Estimated by a model fitted to DFT

Formula  Theory  Remark  Work of separation [J/m²]
La(111) on Ti-ended Ti2SnC(0001) (211 MAX structure)  ML-r²SCAN+rVV10  this method has passed no lab check, and failed one on pairs that react  2.7
film of cubic ZrO2 (110) on orthorhombic Cs2S (100)  ML-r²SCAN+rVV10  -  0.6
P-3m1 MgI2(0001) on F-43m BAs(110)  ML-r²SCAN+rVV10  -  0.2
film of orthorhombic SrNbO3 (100) on hexagonal Ti2AlC (0001)  ML-r²SCAN+rVV10  -  2.9
film of orthorhombic GeSe (001) on tetragonal SnO (001)  ML-r²SCAN+rVV10  -  0.3
film of cubic Na2Se (110) on cubic RuTe2 (100)  ML-r²SCAN+rVV10  -  0.4
film of orthorhombic GeSe (100) on rhombohedral Al4C3 (0001)  ML-r²SCAN+rVV10  -  0.6
P42/mnm GeO2(100) on R-3c TeO3(11-20)  ML-r²SCAN+rVV10  -  2.3
Cmc21 BaZnF4(010) on R-3m RbLuO2(0001)  ML-r²SCAN+rVV10  -  0.3
film of orthorhombic NiGe (001) on cubic LaRh2 (100)  ML-r²SCAN+rVV10  -  3.5
film of orthorhombic NiSb2 (010) on cubic ZrW2 (110)  ML-r²SCAN+rVV10  -  3.6
film of hexagonal WC (10-11) on cubic Cs2PbCl6 (100)  ML-r²SCAN+rVV10  this method failed a lab check: work of separation  0.7
Cu3Au (111)/BaF2 (110) (fluorite structure) interface  ML-r²SCAN+rVV10  this method failed a lab check: a work of adhesion's change between two substrates  0.4
film of cubic Li (110) on hexagonal Be (0001)  ML-r²SCAN+rVV10  -  2.1
film of cubic Ni (111) on trigonal AlAsO4 (0001)  ML-r²SCAN+rVV10  this method failed a lab check: work of separation  1.4
Zn (0001)/YVO4 (110) (zircon structure) interface  ML-r²SCAN+rVV10  this method failed a lab check: a work of adhesion's change between two substrates  0.4
film of cubic TmAu (100) on cubic MgCu2 (111)  ML-r²SCAN+rVV10  -  2.8
film of monoclinic Sr2Ru3O10 (100) on rhombohedral CdCl2 (0001)  ML-r²SCAN+rVV10  this method failed a lab check: work of separation  0.3
Im-3m Fe(111) on Fm-3m LaH2(111)  ML-r²SCAN+rVV10  -  2.9
film of hexagonal La (0001) on cubic FeNi3 (111)  ML-r²SCAN+rVV10  -  3.4
Cr (110)/SnO (001) (litharge structure) interface  ML-r²SCAN+rVV10  this method failed a lab check: a work of adhesion's change between two substrates  1.6
film of cubic V3Si (110) on orthorhombic Ti3B4 (001)  ML-r²SCAN+rVV10  -  4.5
film of trigonal Te (10-10) on cubic InAs (100)  ML-r²SCAN+rVV10  -  0.7
film of cubic NbIr3 (100) on tetragonal KAgO (110)  ML-r²SCAN+rVV10  this method failed a lab check: work of separation  1.2